{"compound": "MnCoTe4 in bilayer form", "method": "ML-r2SCAN+rVV10", "remark": "this method failed a lab check", "W_sep [J/m^2]": 0.512}
{"compound": "KNbO6SrV(101)", "space_group": "#98", "method": "ML-r2SCAN meta-GGA", "E_surf [J/m^2]": 0.98}